Machine-learning estimates, not calculations

Crystal & Space group & System & Functional & Remark & Result \\
\hline
hafnon, HfSiO4 & - & B_Hf-P_Hf complex & ML-estimated HSE06 & shallow levels aren't counted & 0/-2 level, VBM-referenced 4.7 eV \\
4H-SiC & P63mc & nearest-neighbour pair of the Sb_Si substitutional defect and P substituting for C & ML-HSE06 & shallow levels aren't counted & thermodynamic +2/0 level above the valence band 2.68 eV \\
HfZrO4 & Pc & La on Hf's site next to Mn on Zr's site, an ordered alloy & ML-HSE06 & shallow levels aren't counted & ε(-2/-3) above the valence band maximum 3.04 eV \\
rutile TiO2 & - & Si_O-Cu_i pair & ML-predicted HSE06 & shallow levels aren't counted & transition level above valence band (+8/+7) 0.97 eV \\
zinc-blende GaAs & - & substitutional P on the As site adjacent to substitutional Re on the Ga site & surrogate HSE06 & shallow levels aren't counted & transition level above valence band (0/-1) 1.25 eV \\
beta-Ga2O3 & C2/m & C occupying one O site as a nearest neighbour of the Ta-on-Ga substitution & estimated HSE06 & shallow levels aren't counted & position of the +2/0 level above the VBM 2.65 eV \\
rutile GeO2 & P42/mnm & Li on Ge's site next to Nb on Ge's site & surrogate HSE06 & shallow levels aren't counted & +2/+1 charge-state transition energy above the VBM 0.08 eV \\
hexagonal La2O3 & - & one C atom in place of a host O atom in the first coordination shell of a single Li interstitial & ML-estimated HSE06 & shallow levels aren't counted & +7/+5 level, VBM-referenced 2.36 eV \\
InGaZnO4 & P2/m & Be_Ga-Re_In pair, an ordered alloy & estimated HSE06 & shallow levels aren't counted & ε(+3/+2) − E_V 1.43 eV \\
monoclinic ZrO2 & P21/c & Mg on Zr's site next to interstitial O & estimated HSE06 & shallow levels aren't counted & -2/-4 level relative to the VBM 2.93 eV \\
MgO & Fm-3m & complex of a Cu interstitial and a F interstitial & ML-predicted HSE06 & shallow levels aren't counted & ε(+1/0) − E_V 2.89 eV \\
monoclinic HfO2 & - & substitutional Na on the Hf site next to Y occupying one Hf site & ML-predicted HSE06 & shallow levels aren't counted & energy of the 0/-1 transition above the valence band top 0.89 eV \\
bulk 2H-WS2 & - & nearest-neighbor pair of a tungsten atom at an interstitial site and selenium in place of one sulfur atom & ML-HSE06 & shallow levels aren't counted & thermodynamic charge transition level (+1/0) from the valence band 1.07 eV \\
alpha-Al2O3 & - & single Fe atom replacing Al adjacent to a single Fe atom replacing Al & estimated HSE06 & shallow levels aren't counted & ε(-3/-4) referenced to the valence band edge 7.97 eV \\
cubic BN & - & nearest-neighbour pair of Lu occupying one B site and Hf occupying one B site & ML-estimated HSE06 & shallow levels aren't counted & energy of the +2/+1 transition above the valence band top 0.21 eV \\
silicon & - & nearest-neighbor pair of a Co atom at an interstitial site and Bi replacing a Si atom & ML-HSE06 & shallow levels aren't counted & transition level above valence band (+1/0) 0.83 eV \\